Formula	Space group	System	Theory	ΔEf [eV]
Ba2Y13	P-1, no. 2	neutral Ba vacancy, Ba-rich	ML-r2SCAN	1.43